formula, symmetry, theory, predicted band gap [eV]
K3NpPu2Se6, "C2/m, monoclinic", ML-GW (G₀W₀@r2SCAN), 1.6
SrIn2Co4Ag2Se11, "P21, monoclinic", ML-DFT-HSE06, 1.1
Cu2InAlSe4, "I-4, tetragonal", ML-DFT-HSE06, 1.5
Ra3Gd2WO9, "C2, monoclinic", ML-DFT-HSE06, 4.0
Tl5BiS4, "C2/m, monoclinic", ML-DFT-HSE06, 0.8
KSr6InBr7Cl7, "C2/m, monoclinic", ML-DFT-HSE06, 4.7
VWO4, Pnc2, ML-DFT-HSE06, 0.7
Ra2CaB2S6, "C2/m, monoclinic", ML-DFT-HSE06, 3.1
Cu2CdHfTeSe3, "Cm, monoclinic", ML-GW (G₀W₀@HSE06), 2.0
CaLa2Cu, "P4/mmm, tetragonal", ML-DFT-HSE06, 0.0
BaTi(AsO4)2, "C2/m, monoclinic", ML-DFT-HSE06, 4.3
K2SrNb6F18, "R-3, rhombohedral", ML-DFT-HSE06, 2.3
SrFeBAs2O8(OH)2, "C2/c, monoclinic", ML-DFT-HSE06, 4.1
NiPd2S2, "Ibam, orthorhombic", ML-DFT-HSE06, 0.0
C7H14ClNO2, "P21/m, monoclinic", ML-DFT-HSE06, 6.6
AuB2S3I, "P1, triclinic", ML-DFT-HSE06, 2.6
C5H4Br2CuN, P21/c, ML-DFT-HSE06, 2.3
Cs2OsCl6, "P21/m, monoclinic", ML-DFT-HSE06, 1.7
MnGa2AsO8, "Cmmm, orthorhombic", ML-DFT-HSE06, 0.0
Ag2MgSnO4, "I-4, tetragonal", ML-DD-r2SCANH with spin-orbit coupling, 2.1
MgGa4GeN6, "P4mm, tetragonal", ML-DD-r2SCANH with spin-orbit coupling, 3.3
Ba4Sr2Ca3Te3O18, "P1, triclinic", ML-DFT-HSE06, 5.2
PN3H6F2, R32, ML-DFT-HSE06, 6.1
CuAg2H3C3O6, "P21, monoclinic", ML-G0W0 with spin-orbit coupling, 3.3
Cu3Mg2SbO6, "C2/m, monoclinic", ML-G0W0 with spin-orbit coupling, 2.6
InGa2BP2N2, P21/c, ML-DFT-HSE06, 1.8
ReTe2Cl4, "P2/m, monoclinic", ML-DFT-HSE06, 1.6
Mg2SnHg5TeSe8, I4/mmm, ML-DFT-HSE06, 0.0
Ca2ZnCd2O5, I4/mmm, ML-DFT-HSE06, 1.6
CaAl3LaO7, "P-1, triclinic", ML-DFT-HSE06, 6.0
Fr3(GaF4)F2, "Cmc21, orthorhombic", ML-DFT-HSE06, 6.8
Zr15H16Pt2O, "Cc, monoclinic", ML-DFT-HSE06, 0.1